The numbers that follow are not calculations or measurements: all are machine-learned estimates of what the specified method would give. Some random noise has been added.

For reference, the estimated r2SCAN film-substrate work of separation (including relaxation, with the impurity remaining on the surface where it is more stable) for Cr(110) on VC(110) (rock salt structure) with Al at 6.9 atoms per nm² trapped beneath the film (remark: not checked against measurements) is 3.5 J/m2.
For the Ir(111)/baddeleyite-type ZrO2(001) stack with a sheet density of 9.9e14 Cl atoms per cm² between the layers (remark: this method failed a lab check: a work of adhesion's change between two substrates), we find the estimated r2SCAN+rVV10 relaxed adhesion energy (work per area to split the interface, minimized over which surface keeps the impurity) to be 0.41 J/m².
Note that the estimated r2SCAN+rVV10 relaxed separation energy per unit area for the Sb(0001)/Al2O3(0001) (corundum structure) interface with B at 1.11 monolayer coverage (remark: this method failed a lab check: a work of adhesion's change between two substrates) is 1.1 J/m2.
Estimated r2SCAN puts the relaxed work of separation for the Sr(001)-on-orthorhombic perovskite-type LaScO3(100) interface carrying B at 2.12 monolayer coverage (remark: not checked against measurements) at 0.35 J/m².
Next is Al3Sc(111)/TiSi(001) (FeB structure) with 7.8 H atoms per square nanometre between film and substrate (remark: this method has passed no lab check, and failed one on pairs that react), where estimated r2SCAN+rVV10 puts the relaxed separation work (lower of the values for leaving the impurity on the film or on the substrate) at 2.0 J/m².
We report the estimated r2SCAN relaxed separation energy per unit area for the TiN(001)/fluorite-type ThO2(111) interface with 0.41 ML of N (remark: not checked against measurements) as 0.2 J/m².
Evaluating the separation energy per unit area (after relaxation, impurity kept on the side that minimizes the energy) for Ti(0001) in contact with rock salt-type ScN(001) across an interface containing C at an areal density of 4.0 nm^-2 (remark: not checked against measurements) with estimated r2SCAN gives 3.1 J/m2.
In the case of a layer of Rh(111) on a substrate of corundum-type Al2O3(0001) with 2/3 ML of H sandwiched between them (remark: not checked against measurements), the relaxed interfacial work of separation from estimated r2SCAN is 0.6 J/m².
With the estimated r2SCAN+rVV10 functional, the impurity-modified work of separation for W(110) in contact with C-ended W2C(110) (ζ-Fe2N structure) across an interface containing a sheet density of 9.4e14 N atoms per cm² (remark: this method has passed no lab check, and failed one on pairs that react) works out to 2.35 J/m².
The predicted interfacial work of separation for the Cu(111)/corundum-type In2O3(01-12) interface after the addition of a sheet density of 3.9e14 N atoms per cm² (remark: not checked against measurements), using estimated r2SCAN, is about 0.9 J/m2.
Q: What is the estimated r2SCAN+rVV10 work of separation after relaxation for YOF(0001) (rhombohedral oxyfluoride structure) coated with V(110), with an amount of F equivalent to 3/4 ML at the boundary (remark: this method failed a lab check: a work of adhesion's change between two substrates)? A: 0.4 J/m2.
The short answer is that the estimated r2SCAN+rVV10 relaxed work of adhesion for the Pb(001)-on-MnP-type NiSi(111) interface carrying 7.9 atoms/nm² of B (remark: this method has passed no lab check, and failed one on pairs that react) is 1.07 J/m².
Note that the estimated r2SCAN relaxed separation work (lower of the values for leaving the impurity on the film or on the substrate) for Nb(110) in contact with Ta-ended CuAl2-type Ta2B(001) across an interface containing a sheet density of 1.5e14 F atoms per cm² (remark: not checked against measurements) is 3.7 J/m².
We consider Cu(111) deposited over 2.9e14 atoms/cm² of B on La2SiO5(100) (X1 oxyorthosilicate structure) (remark: not checked against measurements), for which the estimated r2SCAN interfacial work of separation is 1.00 J/m2.
